Estimated by a model fitted to DFT

Ti₃AlN(110) on NbGe₂(101̄0) by ML-r2SCAN+rVV10 → work of separation 4.79 J/m^2
In(101) in contact with ScN(001) by ML-r2SCAN+rVV10 (remark: this method failed its lab check) → work of separation 0.86 J/m^2